Surrogate-model predictions:

| Crystal | Symmetry | Case | Method | Remark | Result |
|---|---|---|---|---|---|
| Ge | Fm-3m | Ge migration by the interstitial mechanism, path: the easiest | ML-r2SCAN on a learned potential's paths | - | migration energy barrier 0.10 eV |
| Sr$_2$SmTaO$_6$ | P2$_1$ | evaluated at temperature T = 300 K | ML-DFT (r2SCAN) | - | lattice thermal conductivity κ$_{pure}$ of isotopically pure material 2.14 W/(m·K) |
| bilayer of BiS$_2$ | - | - | ML-r2SCAN+rVV10 | this method failed a lab check | reversible work of separation per unit interface area 0.374 J/m^2 |
| Ba$_3$(BO$_3$)As | P6$_3$/mmc | K-for-Ba substitution | ML-r2SCAN with HSE06 band edges | further charges may be stable | (-1/0) level relative to the valence band maximum 0.16 eV |
| YAs deposited on CdTe (110) | - | - | ML-DFT (r2SCAN) | - | energy per unit interface area 0.12 J/m^2 |
| Sr$_3$In$_2$Sn$_3$ (100) | Cmcm | - | ML-DFT (r2SCAN) | - | work function 3.52 eV |
| a-ZrO$_2$ on a 1L-WS$_2$ substrate | - | - | ML-r2SCAN with hybrid band edges | a learned potential made the glass; this method failed a lab check | conduction band offset (ZrO$_2$ relative to WS$_2$) 1.41 eV |
| Ca$_2$InSe$_3$ (10-13) | P-3m1 | - | ML-r2SCAN+rVV10 | - | specific surface energy 0.51 J/m^2 |
| Y5Ge3 on β-Ga2O3(100) | - | - | ML-DFT (r2SCAN) | - | energy per unit interface area -4.17 J/m^2 |
| trigonal CaMg$_2$Bi$_2$ (0001)/tetragonal CuGaS$_2$ (101) interface | - | - | ML-r2SCAN+rVV10 with HSE06 band edges | - | valence band offset (CaMg$_2$Bi$_2$ relative to CuGaS$_2$) 1.48 eV |
| bct In (101)/tetragonal Hf$_5$Te$_4$ (110) | - | - | ML-r2SCAN+rVV10 | this method failed a lab check | work of separation (WoS) 0.95 J/m^2 |
| Pd2Ga on AlGaAs2(001) | - | - | ML-r2SCAN with HSE06 band edges | this method failed a lab check | Schottky barrier height for electrons 1.03 eV |
| TcV₃B₄ | #25 | - | ML-DFT (r2SCAN) | - | Drude plasma energy ħΩ_p 4.13 eV |
| Mg$_3$Co$_2$SeS$_5$ | Fd-3m | - | ML-r2SCAN+rVV10 | - | average lattice thermal conductivity κ$_L$ at 300 K without isotope scattering (Boltzmann transport equation, r2SCAN) 10.5 W/(m·K) |
| Cs2TaB4SbO12 | Pmn21 | - | ML-DD-r2SCANH with spin-orbit coupling | - | predicted bandgap energy 6.96 eV |
| Ba$_2$HgF$_6$ | P-31m | - | ML-DFT (r2SCAN) | - | electronic dielectric constant 2.54 |